Estimated by a model fitted to DFT

With ML-predicted r2SCAN+rVV10, we obtain for the orthorhombic ZrPtGe(001)/tetragonal Bi2O2Se(101) interface (remark: this method failed a lab check: work of separation) a W_sep of 1.5 J m-2.

With ML-predicted r2SCAN+rVV10, we obtain for the cubic YMg(100)/cubic HfN(100) interface a W_sep of 1.9 J m-2.

Calculations on the tetragonal CoPt(001)/cubic Fe3O4(100) interface with ML-predicted r2SCAN+rVV10 yield a W_sep of 3 J m-2.

With ML-predicted r2SCAN+rVV10, we obtain for the cubic Pt(110)/trigonal Ho2O2Se(01-11) interface (remark: this method failed a lab check: work of separation) a W_sep of 1.9 J m-2.

With ML-predicted r2SCAN+rVV10, we obtain for the Re(0001)/Ta2C(01−12) (anti-CdI2 structure) interface (remark: this method has passed no lab check, and failed one on pairs that react) a W_sep of 4.4 J m-2.

Calculations on P4/mmm CoPt(001) on Cmcm YSi(001) with ML-predicted r2SCAN+rVV10 yield a W_sep of 3.5 J m-2.

With ML-predicted r2SCAN+rVV10, we obtain for the monoclinic Cu6Sn5(110)/tetragonal Ta2Ni(110) interface a W_sep of 4.1 J m-2.

Calculations on the Sr(111)/Y2SiO5(001) (X2 oxyorthosilicate structure) interface with ML-predicted r2SCAN+rVV10 (remark: this method failed a lab check: a work of adhesion's change between two substrates) yield a W_sep of 1 J m-2.